Surrogate-model predictions

Within ML-r²SCAN+rVV10, Zn2SnO4(101) [spinel (111)] on top of t-ZrO2(101) is found to have a work of separation (WoS) of 1.01 J/m^2.
ThN(111) on top of BaZnOS(010) was studied in ML-r²SCAN+rVV10 (remark: this method failed a lab check: work of separation), where its work of separation (WoS) equals 1.05 J/m^2.
SiO2(001) (P41212) on top of RbCaF3(100) was studied in ML-r²SCAN+rVV10, where its work of separation (WoS) equals 1.39 J/m^2.
CuInTe2(103) on top of CaSc2O4(100) was studied in ML-r²SCAN+rVV10, where its work of separation (WoS) equals 0.69 J/m^2.
Within ML-r²SCAN+rVV10, YNi2(100) on top of Ba3SiO5(001) (remark: this method failed a lab check: work of separation) is found to have a work of separation (WoS) of 2.02 J/m^2.
Within ML-r²SCAN+rVV10, FeAl3Si2(001) on top of TaIr3(100) is found to have a work of separation (WoS) of 5.53 J/m^2.
Within ML-r²SCAN+rVV10, TmAu(110) on top of triclinic HfZrO4(101) [baddeleyite (-101)] (remark: this method failed a lab check: work of separation) is found to have a work of separation (WoS) of 2.16 J/m^2.
Within ML-r²SCAN+rVV10, Pb(100) on top of ZrSi(001) is found to have a work of separation (WoS) of 1.5 J/m^2.